Rough figures, taken from calculations and perturbed at random

## ZrO2, +1 state of Li in interstitial configuration, monoclinic
approximate r2SCAN results
diffusion barrier (within the (1 0 0) plane): 1.52 eV

## monoclinic HfO2, single N atom replacing O in the first coordination shell of an extra Li atom between lattice sites
approximate HSE06 results
remark: N_O–Li_i(+5) may not be converged
position of the +5/+3 level above the VBM: 1.43 eV

## β-Ga2O3 (C2/m), Ca on Ga's site next to Zn on Ga's site
approximate HSE06 results
binding energy associated with Ca_Ga(0) + Zn_Ga(0) → Ca_Ga–Zn_Ga(0): 0.09 eV

## zircon-type ZrSiO4, nearest-neighbour pair of one P atom in place of a host Si atom and Al occupying one Si site
approximate HSE06 results
binding energy when E_F lies at the valence band's top: 0.13 eV

## alpha-quartz SiO2 (P3221), C on the Si site paired with an extra, interstitial Cu atom
approximate HSE06 results
remark: C_Si–Cu_i(-3) can rearrange into a lower defect; the host may rearrange around C_Si–Cu_i(-3); some electrons of C_Si–Cu_i(-3) may be the host's own; C_Si–Cu_i(-3) may not be converged; C_Si–Cu_i can rearrange into a lower defect; some electrons of C_Si(-2) may be the host's own; the host may rearrange around C_Si(-2); the host may rearrange around Cu_i(-1)
energy lowering upon pairing, C_Si(-2) + Cu_i(-1) → C_Si–Cu_i(-3): 1.54 eV

## zinc-blende GaAs (F-43m), one As atom in place of a host Ga atom and As occupying one Ga site on neighbouring sites
approximate HSE06 results
energy gain upon As_Ga(+1) + As_Ga(+2) → As_Ga–As_Ga(+3): -0.18 eV

## Ge-I, Ga on the Ge site next to S substituting for Ge
approximate HSE06 results
pair binding energy at total charge -1: 0.17 eV

## SiC, Ge(i)^0, 4H
approximate r2SCAN results
migration barrier (within the (0 0 1) plane): 1.73 eV

## cuprite Cu2O, Na_Cu-H_i complex
approximate HSE06 results
remark: Na_Cu–H_i(-1) is lower with its parts further apart; the host may rearrange around H_i(-1)
binding energy with the Fermi level at the conduction band's bottom: 0.54 eV

## cubic Y2O3 (Ia-3), one N atom in place of a host O atom immediately neighbouring a vacant O site
approximate HSE06 results
remark: N_O–v_O(+6) has rearranged away from the named sites; N_O–v_O(+6) may not be converged; N_O–v_O(+5) may not be converged
thermodynamic charge transition level (+6/+5) from the valence band: 0.23 eV

## crystalline InGaZnO4, with Ga and Zn ordered in rows, substitutional Zn on the Ga site with N substituting for O as its nearest neighbour
approximate HSE06 results
binding energy (positive if they attract) (between neutral defects): 0.26 eV

## alpha-quartz GeO2 (P3121), vacant Ge site beside Hf in place of one Ge atom
approximate HSE06 results
remark: the host may rearrange around Hf_Ge–v_Ge(+2); a lower state of Hf_Ge–v_Ge(+2) may be missing; v_Ge can rearrange into a lower defect
fixed-charge binding energy (q = +2): 2.09 eV

## BN (F-43m), first-neighbour pair formed by a vacancy on the N sublattice and the S-on-N substitution
approximate HSE06 results
remark: S_N–v_N can rearrange into a lower defect; v_N can rearrange into a lower defect
binding energy with the Fermi level at the valence band's top: -1.42 eV

## beta-Si3N4 (P63/m), Al at a Si site next to substitutional C on the N sublattice
approximate HSE06 results
binding energy (positive if they attract) (Al_Si(-1) + C_N(0) → Al_Si–C_N(-1)): -0.68 eV

## α-Al2O3, Ca_Al substitutional defect directly beside the Hf-on-Al substitution
approximate HSE06 results
position of the 0/-1 level above the VBM: 7.19 eV

## diamond cubic Si (Fd-3m), Au replacing a Si atom next to Bi at a Si site
approximate HSE06 results
remark: at or just beyond a band edge in HSE06
ε(+2/+1) referenced to the valence band edge: -0.53 eV